Estimated by a model fitted to DFT

According to ML-predicted HSE06, migration of the tellurium interstitial in monoclinic HfO2 (neutral) has a migration barrier of 1.9 eV.